1. monoclinic Ba₅PdRh (C2/c): ML-DFT-r2SCAN plasma frequency ω_p 1.8 eV
2. BaNiF₆(112̄0) [R3̄m]/InSe(0001) [P6̄m2]: ML-r2SCAN+rVV10 with HSE06 band edges VBO (film − the substrate) -3.5 eV
3. amorphous Zr10Te50Se40: ML-r2SCAN+rVV10 (remark: a learned potential made the glass) ΔE_form -0.2 eV/atom
4. rhombohedral Ni₂OSc₄ (R3m), O vacancy hopping, path: the easiest: ML-r2SCAN on a learned potential's paths diffusion barrier 2.4 eV